Machine-learning estimates for real and hypothetical materials (not simulated directly):

Crystal & Space group & Method & ε$_{2}$ at 0.5 eV excluding the intraband (Drude) term \\
\hline
Ta8CoSi3 & P4/mcc & ML-r2SCAN & 72 \\
Co$_{2}$GaB$_{2}$ & Cmmm & ML-r2SCAN & 35 \\